Surrogate-model predictions

When Cd substituting for Si paired with substitutional La on the Si sublattice in hafnon, HfSiO4 is calculated with ML-estimated HSE06, the reaction energy gain for Cd_Si(-1) + La_Si(-1) → Cd_Si–La_Si(-2) is 0.1 eV.
We ran estimated HSE06 on an oxygen interstitial beside oxygen at a selenium site in zinc-blende ZnSe (space group F-43m) and found that its charge-neutral pair binding energy is 0.58 eV.